| Crystal | Symmetry | Method | Plasma frequency ωp [eV] |
|---|---|---|---|
| Rh12Ru3Sn4Mn3Gd2 | Cmcm, No. 63 | ML-r²SCAN | 2.64 |
| Pt5Ag4Ni5Zn4Hf2 | P4/mmm, No. 123 | ML-r²SCAN | 3.61 |
| Ti3Nb9Tl4Re8 | P4/nmm | ML-r²SCAN | 3.00 |
| Y2Pd2Al | C2/c | ML-r²SCAN | 2.97 |